Estimates, from a fitted model

Columns: ML-estimated volume per atom [Å³]; ML-estimated incompressibility [GPa]; ML-estimated Young's modulus [GPa]; ML-estimated highest optical phonon frequency [cm⁻¹]; ML-estimated melting point [K]
Ca1 Tl1 Y4 is 31.4 43.7 56 164 1357
Al43 Gd6 Ti4 is 18.01 88 136 375 1417
Rb2GeCl6 is 27.2 13.2 16.9 343 734
CuRu12Br15 is 23.2 31.1 33.4 303 781
Au2 Cl8 Pt1 is 25.2 16.8 20.6 399 485
NaCa10MgSe9 is 26.0 46.5 64 268 1725
Bi1 La1 Nd2 Se6 is 26.7 63 76 194 1619
Ag7 In3 Se8 is 25.1 39.4 34.1 227 1021